Q: What does ML-r2SCAN with HSE06 band edges give for V_{Se} in trigonal Au2 Ge1 S4 Se1 in P3₁21, no. 152 (in the growth limit that most favours this defect) (remark: further charges may be stable)?
A: The formation energy with Fermi level in mid gap is 1.22 eV.

Task: estimate the ML-r2SCAN with HSE06 band edges result for Ca vacancy in ScCaF4 in C2/c (in the growth that favours it most) (remark: further charges may be stable).
Answer: formation energy with Fermi level in mid gap -0.31 eV

Q: What does ML-r2SCAN+rVV10 with HSE06 band edges give for interstitial H in AgGaSe2 in I-42d (in the growth that favours it most) (remark: further charges may be stable)?
A: The formation energy with Fermi level in mid gap is 1.54 eV.

Q: What does ML-r2SCAN with HSE06 band edges give for Tl_{K} in rhombohedral K1 O2 Tl1 in R3̄m, no. 166 (in the growth limit that most favours this defect) (remark: further charges may be stable)?
A: The formation energy with Fermi level in mid gap is -0.51 eV.

Q: What does ML-r2SCAN with HSE06 band edges give for Sb_{Si} in monoclinic BaSi₂O₅ (in the growth limit that most favours this defect) (remark: further charges may be stable)?
A: The formation energy with Fermi level in mid gap is 1.57 eV.

Q: What does an ML model of the study of a defect (r2SCAN+rVV10, against HSE06's band edges) give for Pdᵢ in orthorhombic B1 C2 P1 Si2 in Cmc2₁, no. 36 (remark: further charges may be stable)?
A: The defect's formation energy in mid-gap, under the growth that favours it is 5.93 eV.

Q: What does ML-r2SCAN+rVV10 with HSE06 band edges give for Ag on In's site in Ag2InAlTe4 in I-4 (in the growth that favours it most) (remark: further charges may be stable)?
A: The formation energy with Fermi level in mid gap is 0.59 eV.

Q: What does ML-r2SCAN with HSE06 band edges give for S_{N} in cubic F1 N1 Sr2 in Fd3̄m, no. 227 (in the growth limit that most favours this defect) (remark: further charges may be stable)?
A: The formation energy with Fermi level in mid gap is 0.74 eV.